Surrogate-model predictions

Task: estimate the ML-estimated r2SCAN+rVV10 result for a film of Rh (111) on Si-terminated W5Si3 (110) (remark: this method has passed no lab check, and failed one on pairs that react).
Answer: work of separation 4.7 J/m^2

Q: What does ML-estimated r2SCAN+rVV10 give for trigonal TiSe2 (0001) on top of trigonal Sb2Te (0001)?
A: The work of separation is 0.3 J/m^2.

Task: estimate the ML-estimated r2SCAN+rVV10 result for tetragonal Ta2B (101) on top of rhombohedral As (0001).
Answer: work of separation 2.7 J/m^2

Task: estimate the ML-estimated r2SCAN+rVV10 result for cubic ZrRu (100) on top of tetragonal W5Si3 (100).
Answer: work of separation 3.7 J/m^2

Task: estimate the ML-estimated r2SCAN+rVV10 result for P-3m1 La2O3(0001) on Pnma YF3(101).
Answer: work of separation 1.2 J/m^2

Task: estimate the ML-estimated r2SCAN+rVV10 result for L12 Ni3Si (111) on top of WC-type MoP (10-11).
Answer: work of separation 4 J/m^2

Q: What does ML-estimated r2SCAN+rVV10 give for tetragonal SnO (001) on top of orthorhombic SrH2 (100)?
A: The work of separation is 0.4 J/m^2.

Q: What does ML-estimated r2SCAN+rVV10 give for cubic ZnS (110) on top of orthorhombic Na2PtO2 (010)?
A: The work of separation is 0.6 J/m^2.

Q: What does ML-estimated r2SCAN+rVV10 give for hexagonal Ti (10-11) on top of orthorhombic BaTiO3 (100) (remark: this method failed a lab check: work of separation)?
A: The work of separation is 3.5 J/m^2.

Q: What does ML-estimated r2SCAN+rVV10 give for hexagonal GaS (0001) on top of chalcopyrite MgGeAs2 (100)?
A: The work of separation is 0.3 J/m^2.

Task: estimate the ML-estimated r2SCAN+rVV10 result for cubic LaZn (110) on top of rock-salt NdSb (100).
Answer: work of separation 1.3 J/m^2

Task: estimate the ML-estimated r2SCAN+rVV10 result for orthorhombic ScSi (010) on top of cubic SrS (100) (remark: this method failed a lab check: work of separation).
Answer: work of separation 0.6 J/m^2

Task: estimate the ML-estimated r2SCAN+rVV10 result for orthorhombic MgB7 (010) on top of orthorhombic LaScO3 (001).
Answer: work of separation 2.2 J/m^2

Task: estimate the ML-estimated r2SCAN+rVV10 result for Fddd TiSi2(001) on C2/c Nb2O5(100) (remark: this method failed a lab check: work of separation).
Answer: work of separation 1.6 J/m^2

Task: estimate the ML-estimated r2SCAN+rVV10 result for rock-salt LiF (100) on top of cubic SrSe (100).
Answer: work of separation 0.3 J/m^2

Q: What does ML-estimated r2SCAN+rVV10 give for Pm-3m HoTl(111) on Fm-3m PtIn2(111)?
A: The work of separation is 2 J/m^2.

Task: estimate the ML-estimated r2SCAN+rVV10 result for R-3m NaYS2(10-14) on Pm-3m SrTiO3(110).
Answer: work of separation 0.9 J/m^2

Task: estimate the ML-estimated r2SCAN+rVV10 result for cubic Mo3Si (100) on top of fcc Ag (110).
Answer: work of separation 2.6 J/m^2

Q: What does ML-estimated r2SCAN+rVV10 give for R-3m LiPb(01-12) on P-31c Ti6O(0001)?
A: The work of separation is 2.3 J/m^2.

Task: estimate the ML-estimated r2SCAN+rVV10 result for spinel ZnCr2O4 (100) on top of cubic SrF2 (110).
Answer: work of separation 1.1 J/m^2

Q: What does ML-estimated r2SCAN+rVV10 give for C2/m SrBi2O4(100) on R-3m B6As(10-11)?
A: The work of separation is 0.4 J/m^2.

Task: estimate the ML-estimated r2SCAN+rVV10 result for tetragonal MnIr (112) on top of orthorhombic Na2PtO2 (001) (remark: this method failed a lab check: work of separation).
Answer: work of separation 1.3 J/m^2

Q: What does ML-estimated r2SCAN+rVV10 give for CsCl-type TbZn (100) on top of cubic Ir (111)?
A: The work of separation is 4.6 J/m^2.

Q: What does ML-estimated r2SCAN+rVV10 give for fcc Cu (110) on top of tetragonal Nb3B2 (100)?
A: The work of separation is 3.8 J/m^2.

Task: estimate the ML-estimated r2SCAN+rVV10 result for L12 ThRh3 (100) on top of cubic ScSe (100).
Answer: work of separation 3 J/m^2

Task: estimate the ML-estimated r2SCAN+rVV10 result for Fm-3m YB12(111) on Fm-3m ScAs(100).
Answer: work of separation 2.2 J/m^2

Q: What does ML-estimated r2SCAN+rVV10 give for L21 Co2FeAl (111) on top of tetragonal BaS3 (100) (remark: this method failed a lab check: work of separation)?
A: The work of separation is 2.9 J/m^2.

Q: What does ML-estimated r2SCAN+rVV10 give for cubic YZn (111) on top of cubic VN (100)?
A: The work of separation is 2 J/m^2.

Q: What does ML-estimated r2SCAN+rVV10 give for β-Ta2N (10-10) on top of cubic TaIr3 (111)?
A: The work of separation is 4.9 J/m^2.

Q: What does ML-estimated r2SCAN+rVV10 give for Pnnm Ti2Se(010) on Pnma SrY2O4(100) (remark: this method failed a lab check: work of separation)?
A: The work of separation is 1.7 J/m^2.

Q: What does ML-estimated r2SCAN+rVV10 give for fcc Pd (110) on top of orthorhombic Rb2ZnCl4 (010) (remark: this method failed a lab check: work of separation)?
A: The work of separation is 0.6 J/m^2.

Q: What does ML-estimated r2SCAN+rVV10 give for fcc Pb (100) on top of tetragonal TaO2 (110)?
A: The work of separation is 0.8 J/m^2.